La<sub>2</sub>O<sub>3</sub> (lanthanum oxide) (No. 164), calculated at 300 K; ML-DFT (r2SCAN); isotope-pure lattice thermal conductivity (LTC) 4.1 W m-1 K-1
Ge<sub>6</sub>CN<sub>2</sub> (No. 136); ML-DFT (r2SCAN); electron-phonon resistivity at 300 K 32.8 μΩ-cm
junction between GaAs and Zn<sub>x</sub>Cd<sub>1−x</sub>S (x = 0.6875) (substrate: Ge(001)); ML-HSE06 + SOC (remark: this method failed a lab check); band offset CBM(Zn<sub>0.6875</sub>Cd<sub>0.3125</sub>S) − CBM(GaAs) -0.09 eV
Cu2HfI6 (P-3), (0001) surface; ML-r2SCAN+rVV10; E<sub>surf</sub> 0.11 J/m2
amorphous Ge-Se-Te-Si (25 at.% Se, 23 at.% Te and 6 at.% Si, balance Ge); ML-DFT (r2SCAN) (remark: a learned potential made the glass); static k value 22.2
Ba2Hf3HP6O22 (P-1); ML-r2SCAN+U; bulk modulus B 58 GPa
HgKF6 (C2/m); ML-DFT (r2SCAN); effective mass of a hole (m*<sub>h</sub>) 5.6 m_e
amorphous ZrAlON (30.6 at.% Zr, 5.4 at.% Al, 53.1 at.% O and 10.9 at.% N); ML-r2SCAN+rVV10 (remark: a learned potential made the glass); ρ 5.27 g cm⁻³
amorphous Sn68Mg17Nb15 oxide; ML-DFT (r2SCAN) (remark: a learned potential made the glass); static k value 15.2
SrCd<sub>2</sub>As<sub>2</sub> (No. 164); ML-r2SCAN+rVV10 (remark: without LO-TO splitting); highest phonon wavenumber at q = 0 (without LO–TO splitting) 173 cm⁻¹
HfPaV<sub>4</sub>Se<sub>12</sub> (No. 12); ML-hybrid DFT (HSE06); estimated VBM–CBM gap 0.00 eV
Ir(111)/HfSi<sub>2</sub>(101); ML-r2SCAN+rVV10 (remark: this method failed a lab check); work of separation W<sub>sep</sub> 4.47 J/m2
cubic CdSe(110)/Ba<sub>2</sub>Bi<sub>2</sub>O<sub>5</sub>(10-1); ML-r2SCAN+rVV10 (remark: this method failed a lab check); work of separation W<sub>sep</sub> 0.53 J/m2
cubic CdS(110)/CaZrN<sub>2</sub>(001) (P4/nmm); ML-r2SCAN+rVV10 (remark: this method failed a lab check); work of separation W<sub>sep</sub> 0.81 J/m2
CaMn<sub>2</sub>H<sub>24</sub>C<sub>22</sub>O<sub>7</sub> (No. 141); ML-r2SCAN+rVV10; estimated VBM–CBM gap 3.24 eV
Cu<sub>2</sub>GeS<sub>3</sub>(010) contacted by NiSi(001); ML-r2SCAN+rVV10 with HSE06 band edges (remark: this method failed a lab check); Schottky barrier Φ<sub>n</sub> 0.54 eV